Estimates, from a fitted model

# ML-estimated fundamental gap [eV]
ZnHg3Te0.4Se1.6Cl4 = 2.5
Na2BaNb2O7 = 3.4
Cs2(Cl3)Br = 3.5
LiTaSe2 = 1.0
iridium triselenide = 0.64
Zn2OSO3 = 4.8
Ge0.6Si0.4O2 = 6.3
CoNi2GeS4 = 0.9